Please note that all values here are machine-learned estimates of the indicated method's results, not actual calculations or measurements. Some random noise has been added.

ML-HSE06 | interstitial Cr taken up by a vacant Si site in SiGe, ordered as zinc blende (the real alloy is random) | pair binding energy (neutral charge states, negative if unbound) | 2.9 eV
The ML-HSE06 value of the defect-pair binding energy for the 1NN complex of one Pd atom in an interstitial position with Sn substituting for Si in Si (remark: all defects neutral) is 0.3 eV.
In ML-HSE06, the neutral-pair binding energy (positive when the pair is more stable than its separate neutral parts) associated with Ba on the Ge sublattice and the W_Ge substitutional defect in adjacent positions in the SiGe lattice is 1.26 eV.
Using ML-HSE06, we find that the neutral binding energy (referenced to the two isolated neutral defects, positive if pairing is favoured) for SiGe, ordered as zinc blende (the real alloy is random) with substitutional Bi on the Si site sitting right next to the Li_i defect is about 0.1 eV.
Turning to a monovacancy with one Se and three N substituted in its first shell in Si (Fd-3m), the ML-HSE06 full dissociation energy (cost of separating the cluster into a vacancy and individual dopants, all neutral) amounts to about 10.7 eV.
Within the ML-HSE06 approximation, the defect-pair binding energy for a complex of Pt at a site normally held by Ge and Zr at an interstitial site at nearest-neighbour separation in Ge (Fd-3m) (remark: all defects neutral) takes the value 1.9 eV.
The short answer is that the ML-HSE06 association energy (energy released on pairing, with all species neutral) for the first-neighbour pair formed by a single P atom replacing Si and the H-on-Ge substitution in SiGe (F-43m) is 1.8 eV.
The pair binding energy for Ta at an interstitial site as a nearest neighbour of a single S atom replacing Ge in Ge (remark: all defects neutral), according to ML-HSE06, is about 2.1 eV.
The ML-HSE06 functional places the defect binding energy (pair and separate parts all uncharged, positive means bound) for the nearest-neighbour pair of Bi at a site normally held by Si and Sb at a site normally held by Ge in SiGe, ordered as zinc blende (the real alloy is random) at about 0.1 eV.
When the vacancy-dopant cluster TeV in silicon after capturing the Pt interstitial is treated with ML-HSE06, the attachment energy (one extra neutral interstitial joining a neutral cluster, positive if bound) is 4.3 eV.
In this work, the defect-defect binding energy for the nearest-neighbour pair of substitutional Ag and Ta on the Ge sublattice in Ge (remark: all defects neutral) at the ML-HSE06 level is 1.5 eV.
